Machine-learning estimates, not calculations

CsAu(100) (Pm-3m) on a ZnTe(110) (F-43m) substrate by ML-predicted r²SCAN+rVV10 → work of separation 0.64 J/m²
interface between K(110) and LaPO4(010) by ML-predicted r²SCAN+rVV10 (remark: this method failed a lab check: a work of adhesion's change between two substrates) → work of separation 0.49 J/m²
YSi2(11-20) (P6/mmm) on a ZrS3(001) (P2_1/m) substrate by ML-predicted r²SCAN+rVV10 (remark: this method failed a lab check: work of separation) → work of separation 0.73 J/m²
I4/mcm Ta2Ni(110) on Pm-3m CsAu(100) by ML-predicted r²SCAN+rVV10 (remark: this method failed a lab check: work of separation) → work of separation 1.86 J/m²
Co(0001) on B-ended ReB2(0001) (rhenium diboride structure) by ML-predicted r²SCAN+rVV10 (remark: this method has passed no lab check, and failed one on pairs that react) → work of separation 4.12 J/m²
I4/mmm TiH2(101) on R-3m MgB9N(0001) by ML-predicted r²SCAN+rVV10 (remark: this method failed a lab check: work of separation) → work of separation 2.17 J/m²
YPt3(110) (Pm-3m) on a ZnV2O6(001) (C2/m) substrate by ML-predicted r²SCAN+rVV10 (remark: this method failed a lab check: work of separation) → work of separation 1.53 J/m²
HfSe2(0001) (P-3m1) on a BaMg2P2(0001) (P-3m1) substrate by ML-predicted r²SCAN+rVV10 → work of separation 0.47 J/m²
interface between Li(110) and Hf-ended SrHfO3(101) by ML-predicted r²SCAN+rVV10 (remark: this method failed a lab check: a work of adhesion's change between two substrates) → work of separation 1.28 J/m²
RbBr(100) (Fm-3m) on a SrNiF6(10-10) (R-3m) substrate by ML-predicted r²SCAN+rVV10 → work of separation 0.43 J/m²
Pb(100) (Fm-3m) on a Bi2SiO5(100) (Cmc2_1) substrate by ML-predicted r²SCAN+rVV10 (remark: this method failed a lab check: work of separation) → work of separation 0.59 J/m²
RuB2(110) (Pmmn) on a Ta2GaC(0001) (P6_3/mmc) substrate by ML-predicted r²SCAN+rVV10 → work of separation 5.7 J/m²
Ti3Al(0001) (P6_3/mmc) on a ZrO2(111) (Fm-3m) substrate by ML-predicted r²SCAN+rVV10 (remark: this method failed a lab check: work of separation) → work of separation 2.3 J/m²
Al(111) on ZrO2(001) (baddeleyite structure) by ML-predicted r²SCAN+rVV10 (remark: this method failed a lab check: a work of adhesion's change between two substrates) → work of separation 1.28 J/m²
Mo3Si(111) (Pm-3n) on a TiS2(0001) (P-3m1) substrate by ML-predicted r²SCAN+rVV10 (remark: this method failed a lab check: work of separation) → work of separation 2.53 J/m²
I4/m Zr5Te4(110) on Pm-3m TiTc(111) by ML-predicted r²SCAN+rVV10 → work of separation 2.17 J/m²
MoP(0001) (P-6m2) on a BaSnO3(100) (Pm-3m) substrate by ML-predicted r²SCAN+rVV10 (remark: this method failed a lab check: work of separation) → work of separation 3.28 J/m²
Pt(100) (Fm-3m) on a TiAlN2(110) (P4/mmm) [rock salt (100)] substrate by ML-predicted r²SCAN+rVV10 → work of separation 3.29 J/m²
P6/mmm LaCu2(10-10) on Pmn21 Cu2HgSiS4(010) by ML-predicted r²SCAN+rVV10 (remark: this method failed a lab check: work of separation) → work of separation 1.97 J/m²
Pt3Si(110) (C2/m) on a BaTiO3(100) (P4mm) substrate by ML-predicted r²SCAN+rVV10 (remark: this method failed a lab check: work of separation) → work of separation 1.59 J/m²
Ir(100) (Fm-3m) on a Tm(10-10) (P6_3/mmc) substrate by ML-predicted r²SCAN+rVV10 → work of separation 5.42 J/m²
TbMg(111) (Pm-3m) on an Al2O3(01-12) (R-3c) substrate by ML-predicted r²SCAN+rVV10 (remark: this method failed a lab check: work of separation) → work of separation 1.84 J/m²
CoGa(110) (Pm-3m) on a LiNbO2(0001) (P6_3/mmc) substrate by ML-predicted r²SCAN+rVV10 (remark: this method failed a lab check: work of separation) → work of separation 1.02 J/m²
Mo3Te4(10-11) (R-3) on a Co(100) (Fm-3m) substrate by ML-predicted r²SCAN+rVV10 → work of separation 1.7 J/m²